A fitted model's guesses for materials that may not exist

Within ML-PBEsol+SOC, YAgSn (space group P31m, #157) is found to have a phonon-limited resistivity at 300 K of 35.8 μΩ cm.
Within ML-r²SCAN, Ni5InAs (space group P4/mmm) is found to have a phonon-limited resistivity at 300 K of 14.7 μΩ cm.
Pm3TlC (space group Pm-3m, #221) was studied in ML-r²SCAN, where its phonon-limited resistivity at 300 K equals 95 μΩ cm.
Within ML-r²SCAN, Ba2Ca2Sb2P (space group P1, #1) is found to have a phonon-limited resistivity at 300 K of 113 μΩ cm.